crystal  space group  functional  vib. free energy (50 K) [meV/atom]
AlSiRh  P3m1  ML-r²SCAN  44.6